Approximate values from a learned model for real and hypothetical materials (not simulated directly)

cobalt-tantalum-nickel glass (62 at.% Co, 30 at.% Ta and 8 at.% Ni) by ML-r2SCAN meta-GGA (remark: a learned potential made the glass) → gravimetric density 12.43 g/cm^3
Ca-Si-O glass (cation ratio Ca:Si = 55:45) by ML-r2SCAN+rVV10 (remark: a learned potential made the glass) → gravimetric density 2.85 g/cm^3
Al-Si-La-O glass (cation ratio Al:Si:La = 75:15:10) by ML-r2SCAN+rVV10 (remark: a learned potential made the glass) → gravimetric density 3.46 g/cm^3
amorphous As41Si20Zn6Te33 by ML-r2SCAN+rVV10 (remark: a learned potential made the glass) → gravimetric density 4.64 g/cm^3
In-Nb-O glass (cation ratio In:Nb = 70:30) by ML-r2SCAN+rVV10 (remark: a learned potential made the glass) → gravimetric density 6.21 g/cm^3
Sn-Ga-Zn-O glass (cation ratio Sn:Ga:Zn = 67:26:7) by ML-r2SCAN+rVV10 (remark: a learned potential made the glass) → gravimetric density 6.28 g/cm^3
amorphous Ga92Ba8 oxide by ML-r2SCAN+rVV10 (remark: a learned potential made the glass) → gravimetric density 5.21 g/cm^3
Si-Ge-B-Nb-O glass (cation ratio Si:Ge:B:Nb = 29:27:23:21) by ML-r2SCAN+rVV10 (remark: a learned potential made the glass) → gravimetric density 3.01 g/cm^3
cobalt-hafnium-niobium-tungsten glass (42 at.% Co, 25 at.% Hf, 17 at.% Nb and 16 at.% W) by ML-r2SCAN meta-GGA (remark: a learned potential made the glass) → gravimetric density 12.48 g/cm^3
silicon-arsenic-selenium glass (15 at.% Si, 13 at.% As and 72 at.% Se) by ML-r2SCAN+rVV10 (remark: a learned potential made the glass) → gravimetric density 3.84 g/cm^3
amorphous Ga71Nb29 oxide by ML-r2SCAN+rVV10 (remark: a learned potential made the glass) → gravimetric density 4.87 g/cm^3
amorphous Si66Al22Ba12 oxynitride with 18% N by ML-r2SCAN+rVV10 (remark: a learned potential made the glass) → gravimetric density 3.02 g/cm^3
Zn-Sn-P-O glass (cation ratio Zn:Sn:P = 72:22:6) by ML-r2SCAN+rVV10 (remark: a learned potential made the glass) → gravimetric density 5.70 g/cm^3
Si39.9Y2.5O5.2N52.3 glass by ML-r2SCAN+rVV10 (remark: a learned potential made the glass) → gravimetric density 3.18 g/cm^3
amorphous Pb74Zr24Ti2 oxide by ML-r2SCAN+rVV10 (remark: a learned potential made the glass) → gravimetric density 7.41 g/cm^3
manganese-boron-phosphorus glass (41 at.% Mn, 20 at.% B and 39 at.% P) by ML-r2SCAN meta-GGA (remark: a learned potential made the glass) → gravimetric density 4.89 g/cm^3
(Si0.39Ge0.32Hf0.29)O2 glass by ML-r2SCAN+rVV10 (remark: a learned potential made the glass) → gravimetric density 4.53 g/cm^3
Sn-doped Ga2O3 glass (23 cation % Sn) by ML-r2SCAN+rVV10 (remark: a learned potential made the glass) → gravimetric density 5.68 g/cm^3
(Ge0.77Si0.11Te0.12)O2 glass by ML-r2SCAN+rVV10 (remark: a learned potential made the glass) → gravimetric density 3.78 g/cm^3
Al35.7Si4.7B2.1O40.2N17.2 glass by ML-r2SCAN+rVV10 (remark: a learned potential made the glass) → gravimetric density 3.03 g/cm^3
iron-boron-phosphorus glass (51 at.% Fe, 25 at.% B and 24 at.% P) by ML-r2SCAN meta-GGA (remark: a learned potential made the glass) → gravimetric density 6.15 g/cm^3
iron-zirconium-boron glass (71 at.% Fe, 17 at.% Zr and 12 at.% B) by ML-r2SCAN meta-GGA (remark: a learned potential made the glass) → gravimetric density 7.27 g/cm^3
amorphous Al63Co28Ge9 oxide by ML-r2SCAN+rVV10 (remark: a learned potential made the glass) → gravimetric density 3.89 g/cm^3
amorphous Ge89B11 oxynitride with 18% N by ML-r2SCAN+rVV10 (remark: a learned potential made the glass) → gravimetric density 3.88 g/cm^3